Values estimated by a neural network for materials that may not exist (not simulated directly).

SnC in P3m1, no. 156, C_Sn + Sn_C antisite pair, charge: 0 by ML-r2SCAN → formation energy of a close antisite pair 5.06 eV
Cu6AgSbTe19 in C2/m, no. 12, (20-1) surface by ML-r²SCAN+rVV10 → vacuum work function 4.88 eV
Cd2SeTe(001) with a TiNi2Ga overlayer by ML-r2SCAN → γ_int 0.53 J/m^2
KNiGa3(CN)6 in P312, no. 149 by ML-r2SCAN → effective mass of electrons 1.32 mₑ
ZnGaAlAs2Te in P3m1, no. 156, (21-30) surface by ML-r2SCAN → ionisation energy 5.32 eV
Ni3(BO3)2 in Pnnm, (010) surface by ML-r²SCAN+U → surface energy σ 1.12 J/m^2
Na4ZnP2 in R-3m by ML-r²SCAN+rVV10, quasi-harmonic to first order → mean linear thermal expansion coefficient at room temperature from r2SCAN 26.0 10⁻⁶/K
Sn2Se in Pnnm by ML-PBEsol → resistivity ρ at 300 K 32.4 μΩ·cm
amorphous SiO2/HfO2 gate stack with 75% Pm–25% Ba oxide dipole layer by ML-r2SCAN (remark: a learned potential made the glass; this method failed a lab check; the HfO2 is largely crystalline) → threshold-voltage change (ΔVTH) -0.825 V
Ca2SnO4 in Pbam, no. 55 by ML-PBE0 → static relative permittivity 11.6
Ir2AgZn9 in P4/mmm by ML-r2SCAN → heat of formation -0.18 eV atom⁻¹
ordered Ga0.875Al0.125P in F-43m, no. 216, Al-on-Ga antisite (Al_Ga), in the growth limit that most favours this defect by ML-r²SCAN+rVV10 with HSE06 band edges (remark: further charges may be stable) → formation energy with the Fermi level at midgap -0.03 eV